Estimates from a network trained on simulations (not calculations):

[ML-HSE] KBaP [Pnma, orthorhombic]: estimated smallest direct band-gap energy Eg,dir = 1.89 eV